Crystal  Symmetry  Functional  Estimated E_gap [eV]
As7 Ta12 Te21  R3m  ML-r2SCAN  0.00
Pd6Cu5Si  P4/mmm  ML-r2SCAN  0.00
Mo4 O1  I4/mmm  ML-r2SCAN  0.00
Pd6 S12 Sn2 Th1  Pnma  ML-r²SCAN+rVV10  0.53